Machine-learning estimates, not calculations

Crystal	Symmetry	System	Functional	Result
monoclinic hafnium oxide	-	Y_Hf-Oᵢ pair	ML-estimated HSE06	E_bind for (Y_Hf-Oᵢ)⁻ from Y_Hf⁻ + Oᵢ⁰ (positive if bound) 0.34 eV
4H-silicon carbide	#186	Fe diffusing interstitially, 3+ charge state	estimated r²SCAN	migration barrier 2.78 eV
α-quartz silica	#154	Au diffusing interstitially, neutral charge state	ML-r²SCAN	migration barrier 0.32 eV
monoclinic zirconia	#14	W_Zr-Zn_Zr pair	ML-predicted HSE06	E_bind for (W_Zr-Zn_Zr)⁺ from W_Zr²⁺ + Zn_Zr⁻ (positive if bound) 0.8 eV